Estimates, from a fitted model

Importantly, the ML-estimated elastic constant C11 of AuF₇O₂ is 24.1 gigapascals.